The (1 0 0) facet of MgSe2 (No. 205) was studied in ML-r2SCAN, where its ionisation energy equals 5.7 eV. Within ML-r²SCAN+rVV10, the (0 1 0) facet of PtSr2O4 (No. 55) is found to have an ionisation energy of 2.8 eV. The (1 0 0) facet of C5H8N2O4S (No. 14) was studied in ML-r2SCAN, where its ionisation energy equals 5.9 eV. The (1 0 -1) facet of Nb2Na4S11 (No. 5) was studied in ML-r2SCAN, where its ionisation energy equals 5.3 eV. The (11-20) facet of Ca3GeO (No. 166) was studied in ML-r2SCAN, where its ionisation energy equals 1.9 eV. The (1 2 1) facet of AuNa3S2 (No. 72) was studied in ML-r2SCAN, where its ionisation energy equals 3.9 eV. The (4 4 1) facet of Sc31CuSe32S16 (No. 12) was studied in ML-r²SCAN+rVV10, where its ionisation energy equals 5.8 eV. Within ML-r2SCAN, the (1 2 0) facet of TiNa2N2 (No. 72) is found to have an ionisation energy of 2.5 eV.